Estimated by a model fitted to DFT

We ran ML-r2SCAN+rVV10 on TaB2(10-11) (P6/mmm) on top of TbHg(110) (Pm-3m) and found that its work of interfacial separation is 2.51 J m-2.
We ran ML-r2SCAN+rVV10 on TiSi2(010) (Cmcm) on top of NaI(100) (Fm-3m) (remark: this method failed a lab check: work of separation) and found that its work of interfacial separation is 0.51 J m-2.
We ran ML-r2SCAN+rVV10 on ZnTe(110) (F-43m) on top of OsP2(101) (Pnnm) and found that its work of interfacial separation is 1.01 J m-2.
We ran ML-r2SCAN+rVV10 on LaCuO3(01-12) (R-3c) on top of ZrO2(100) (P4_2/nmc) (remark: this method failed a lab check: work of separation) and found that its work of interfacial separation is 1.65 J m-2.